Estimated by a model fitted to DFT

## beta-Ga2O3 in C2/m, no. 12, Mo–Sc complex (Mo_{Ga}–Sc_{Ga})
estimated hybrid DFT (HSE06) results
remark: shallow levels aren't counted
(3+/2+) level relative to the valence band maximum: 1.34 eV

## alpha-quartz SiO2, Sn–Te complex (Sn_{Si}–Te_{O})
surrogate hybrid DFT (HSE06) results
remark: shallow levels aren't counted
(+/0) level relative to the valence band maximum: 2.17 eV

## 4H-SiC in P63mc, W on Si's site next to interstitial O
estimated hybrid DFT (HSE06) results
remark: shallow levels aren't counted
(+/0) level relative to the valence band maximum: 1.48 eV

## CaF2 in Fm-3m, no. 225, N–P complex (N_{F}–P_{F})
ML-predicted hybrid DFT (HSE06) results
remark: shallow levels aren't counted
(-/2-) level relative to the valence band maximum: 6.04 eV

## wurtzite AlN, Sc–Y complex (Sc_{Al}–Y_{Al})
ML-hybrid DFT (HSE06) results
remark: shallow levels aren't counted
(0/-) level relative to the valence band maximum: 5.48 eV

## 2H-WSe2 in P63/mmc, no. 194, Cl–Ga complex (Cl_{Se}–Ga_{Se})
estimated hybrid DFT (HSE06) results
remark: shallow levels aren't counted
(+/0) level relative to the valence band maximum: 0.18 eV

## monoclinic ZrO2 in P21/c, Ti on Zr's site next to interstitial vanadium (V, which isn't a vacancy)
ML-predicted hybrid DFT (HSE06) results
remark: shallow levels aren't counted
(3+/2+) level relative to the valence band maximum: 2.37 eV

## c-Si, Au–Sn complex (Au_{Si}–Sn_{Si})
ML-estimated hybrid DFT (HSE06) results
remark: shallow levels aren't counted
(0/-) level relative to the valence band maximum: 0.67 eV